Machine-learning estimates, not calculations

hexagonal BeO(0001)A/rhombohedral NaBiO3(0001) interface by ML-r2SCAN+rVV10 → interface separation energy 1.49 J/m^2